Calculated results with some random noise added

When sulfur in place of one oxygen atom in monoclinic HfO2 is calculated with approximate HSE06, the transition level below conduction band (0/-1) is 0.29 eV.
When substitutional C on the Si sublattice in β-Si3N4 is calculated with approximate HSE06, the 0/-2 level relative to the VBM is 4.07 eV.
We ran approximate HSE06 on the Hf_Al-N_O pair in α-Al2O3 and found that its transition level above valence band (0/-1) is 7.59 eV.
We ran approximate HSE06 on a Ga atom occupying a Zr site next to Ge at a Zr site in baddeleyite (ZrO2) (remark: the host may rearrange around Ga_Zr–Ge_Zr(+1)) and found that its transition level for +1/0 relative to the VBM is 1.16 eV.
When Pt in interstitial configuration in the +2 charge state in rutile TiO2 is calculated with approximate HSE06, the migration barrier (along [0 0 1]) is 0.88 eV.
When the Al_Si-C_i pair in 4H-SiC [P63mc] is calculated with approximate HSE06, the energy lowering upon pairing, Al_Si(0) + C_i(+2) + h⁺ → Al_Si–C_i(+3) is 1.49 eV.
When vacancy-mediated N diffusion in Ga2O3 [C2/m] (β-phase, on O's site, paired with a vacancy of O, charge -1) is calculated with approximate HSE06, the long-range migration barrier (along [0 1 0]) is 3.78 eV.
When Mg on C's site next to interstitial C in diamond is calculated with approximate HSE06 (remark: Mg_C–C_i(+2) has rearranged away from the named sites), the binding energy (positive if they attract) (Mg_C(+1) + C_i(+1) → Mg_C–C_i(+2)) is 7.58 eV.